Al8SbAs7 (space group F-43m), interstitial Sb / ML-hybrid DFT (HSE06) (remark: further charges may be stable) / trap level E_t − E_v (0/+): 0.85 eV